Estimates, from a fitted model

# ML-estimated C33 [GPa]; ML-estimated Debye temperature [K]; ML-estimated heat of formation [eV atom⁻¹]
InAs0.8Si0.2S4 is 39.6 214 -0.41
Ga4 Mn1 Pd2 Tb2 (space group I4/mmm, No. 139) is 159 280 -0.72
Mg<sub>0.035</sub>Zr<sub>0.035</sub>Al<sub>0.3627</sub>In<sub>0.5673</sub>N is 265 501 -0.72
Al4 Ni1 Si2 Sm2 is 166 386 -0.69
Mg<sub>0.056</sub>Hf<sub>0.056</sub>Al<sub>0.888</sub>O<sub>0.02</sub>N<sub>0.98</sub> is 334 808 -1.65
Ca1 F3 I1 Tl2 is 33.7 156 -2.36
Mn1 Ta2 (space group P6/mmm, No. 191) is 353 319 -0.10
Al1 F6 In1 is 110 405 -3.37